# Machine-learning estimates for real and hypothetical materials (not calculations)

melt-quenched amorphous tungsten-gold (53 at.% W and 47 at.% Au) was studied in ML-DFT-r2SCAN (remark: a learned potential made the glass), where its density equals 16.51 g/cm³. The point defect Se_Bi in Al4Si2Bi2Se9S in #126 was studied in ML-DFT-HSE06 (remark: further charges may be stable), where its transition level above valence band (+1/0) equals 0.72 eV. zirconium triselenide (001) deposited on lead chloride (100), lattice match 2 was studied in ML-r2SCAN+rVV10 with HSE06 band edges, where its valence offset (film less substrate) equals 2.37 eV. Within ML-r2SCAN+rVV10 with HSE06 band edges, Pm-3m RbCaF3(100) on Immm K2PtS2(011) is found to have a valence offset (film less substrate) of -5.07 eV.